Estimates, from a fitted model

What's the ML-estimated Debye temperature of KGa3Te5? It's 248 K.